We used a machine-learned model to estimate what the named method would give for every value below; these are not calculations or measurements. Some random noise has been added.

For the Cu(001)/ζ-Fe2N-type Mo2C(111) interface after the addition of N at an areal density of 8.2 nm^-2 (remark: not checked against measurements), the estimated r2SCAN relaxed work of separation (impurity left on the energetically preferred surface) is 1.6 J/m2.
Next is Ag(111) deposited over 11.5 C atoms per square nanometre on Si-ended V3Si(111) (A15 structure) (remark: this method has passed no lab check, and failed one on pairs that react), where estimated r2SCAN+rVV10 puts the film-substrate work of separation (including relaxation, with the impurity remaining on the surface where it is more stable) at 1.4 J/m².
The relaxed interfacial work of separation for a layer of Sb(0001) on a substrate of TiSi2(001) (C54 structure) with 11.7 N atoms per square nanometre sandwiched between them (remark: not checked against measurements), according to estimated r2SCAN, is 0.0 J/m².
Based on estimated r2SCAN, the interfacial work of separation (both surfaces relaxed, impurity retained by the one that binds it more strongly) for Au(001)/ZnF2(110) (rutile structure) with Mg at a dose of 3.9e14 cm^-2 between film and substrate (remark: not checked against measurements) is estimated at about 0.72 J/m².
For the film-substrate work of separation (including relaxation, with the impurity remaining on the surface where it is more stable) of a layer of Re(0001) on a substrate of Hf-ended orthorhombic perovskite-type SrHfO3(010) with 1.1e15 O atoms per square centimetre sandwiched between them (remark: not checked against measurements), estimated r2SCAN yields 0.92 J/m².
Question: For the Ag(001)/Mo2N(001) (anti-anatase structure) interface with O at a dose of 9.7e14 cm^-2 (remark: this method has passed no lab check, and failed one on pairs that react), what is the separation energy per unit area (after relaxation, impurity kept on the side that minimizes the energy) in estimated r2SCAN+rVV10? Answer: 1.3 J/m².
Applied to Au(111) in contact with NiSi2(110) (fluorite structure) across an interface containing B at 7.3 atoms per nm² (remark: this method has passed no lab check, and failed one on pairs that react), estimated r2SCAN+rVV10 gives the work of separation (relaxed, with the impurity staying on whichever surface gives the lower energy) as about 1.8 J/m2.
For an interface holding F at a coverage of 1/4 ML between CuPd(110) and HfO2(101) (tetragonal zirconia structure) (remark: this method failed a lab check: a work of adhesion's change between two substrates), the estimated r2SCAN+rVV10 relaxed work of adhesion is 1.40 J/m².
Turning to Au(001) deposited over an amount of C equivalent to 1/2 ML on aluminium diboride-type ScB2(10-11) (remark: not checked against measurements), the estimated r2SCAN work of separation amounts to 1.3 J/m².
The relaxed separation work (lower of the values for leaving the impurity on the film or on the substrate) obtained with estimated r2SCAN+rVV10 for LaPO4(010) (monazite structure) covered first with a sheet density of 4.6e14 H atoms per cm² and then with Rh(001) (remark: this method failed a lab check: a work of adhesion's change between two substrates) is 0.82 J/m2.
